Machine-learning estimates, not calculations

α-Al$_{2}$O$_{3}$, hydrogen–strontium complex (H$_{\mathrm{i}}$–Sr$_{\mathrm{Al}}$) by ML-HSE06 hybrid DFT (remark: shallow levels aren't counted) -> (+/0) defect level above the top of the valence band 0.82 eV
cubic Y$_{2}$O$_{3}$ (Ia$\bar{3}$, cubic), carbon–calcium complex (C$_{\mathrm{i}}$–Ca$_{\mathrm{Y}}$) by ML-estimated HSE06 hybrid DFT (remark: shallow levels aren't counted) -> (3+/+) defect level above the top of the valence band 2.75 eV
4H-SiC, nickel–silicon complex (Ni$_{\mathrm{i}}$–Si$_{\mathrm{C}}$) by ML-predicted HSE06 hybrid DFT (remark: shallow levels aren't counted) -> (0/-) defect level above the top of the valence band 3.09 eV
α-SnO (P4/nmm, tetragonal), chlorine–strontium complex (Cl$_{\mathrm{i}}$–Sr$_{\mathrm{Sn}}$) by estimated HSE06 hybrid DFT (remark: shallow levels aren't counted) -> (+/-) defect level above the top of the valence band 0.41 eV
C (Fd$\bar{3}$m, cubic), beryllium–beryllium complex (Be$_{\mathrm{C}}$–Be$_{\mathrm{C}}$) by ML-HSE06 hybrid DFT (remark: shallow levels aren't counted) -> (-/2-) defect level above the top of the valence band 3.22 eV
HfO2 (Pca21), In on Hf's site next to Y on Hf's site by estimated HSE06 hybrid DFT (remark: shallow levels aren't counted) -> (2+/+) defect level above the top of the valence band 0.35 eV
wurtzite AlN (P63mc), Be on Al's site next to Na on Al's site by ML-estimated HSE06 hybrid DFT (remark: shallow levels aren't counted) -> (-/2-) defect level above the top of the valence band 1.75 eV
InGaZnO$_{4}$ (P2/m, monoclinic), vacancy–barium complex (V$_{\mathrm{Zn}}$–Ba$_{\mathrm{Zn}}$), an ordered alloy by estimated HSE06 hybrid DFT (remark: shallow levels aren't counted) -> (0/-) defect level above the top of the valence band 1.41 eV